crystal & theory & remark & effective work function [eV] \\
\hline
GaSi on amorphous ZrO2 & ML-DFT (r2SCAN) & a learned potential made the glass; this method failed a lab check & 3.90 \\
HfMn/zirconia interface & ML-DFT (r2SCAN) & a learned potential made the glass; this method failed a lab check & 3.72 \\
TaSi3/hafnium oxide interface, interfacial oxygen 4.5 nm⁻² & ML-DFT (r2SCAN) & a learned potential made the glass; this method failed a lab check & 3.94 \\
Os3Ti/hafnium oxide interface & ML-DFT (r2SCAN) & a learned potential made the glass; this method failed a lab check & 4.14 \\
Lu3Re on amorphous HfO2 & ML-DFT (r2SCAN) & a learned potential made the glass; this method failed a lab check & 3.29 \\
crystalline MoWN2 on amorphous Al2O3 & ML-DFT (r2SCAN) & a learned potential made the glass; this method failed a lab check & 4.56 \\
Y3Re/zirconia interface & ML-DFT (r2SCAN) & a learned potential made the glass; this method failed a lab check & 3.55 \\
crystalline Zn3TcN4 on amorphous Al2O3 & ML-DFT (r2SCAN) & a learned potential made the glass; this method failed a lab check & 4.00 \\